# Properties predicted by machine learning for materials that may not exist (not simulated directly)

At the ML-r2SCAN+rVV10 level, orthorhombic LaFeO<sub>3</sub>(100) with a monoclinic BiO<sub>2</sub>(001) overlayer (remark: this method failed a lab check) shows an ideal work of separation of 1.5 J/m².